Surrogate-model predictions for real and hypothetical materials

ML-r2SCAN meta-GGA gives YCuOTe in Cmme a cohesive energy of 5.26 eV/atom.
ML-r2SCAN meta-GGA gives CoInCrS3 in P21/m, No. 11 a cohesive energy of 3.84 eV/atom.
ML-r2SCAN meta-GGA gives Sr3Nb4O12 in Im-3m, No. 229 a cohesive energy of 6.59 eV/atom.
ML-r2SCAN meta-GGA gives Mg2Mn17 in Cm a cohesive energy of 3.04 eV/atom.
ML-r2SCAN meta-GGA gives ZnCuP2Ir4Au2 in P222, No. 16 a cohesive energy of 4.92 eV/atom.
ML-r²SCAN+rVV10 gives Hg3CdTe4 in P-43m, No. 215 a cohesive energy of 1.95 eV/atom.
ML-r²SCAN+rVV10 gives Ba2Ca2NF5 in Immm a cohesive energy of 5.28 eV/atom.
ML-r²SCAN+rVV10 predicts that Y3AsTe2 in Immm, No. 71 has a cohesive energy of 5.19 eV/atom.